Machine-learning estimates, not calculations

## Ge(110) [Fd-3m]/SrZrO3(010) [Pnma] interface
ML-r2SCAN+rVV10 results
work of interfacial separation: 0.9 J/m2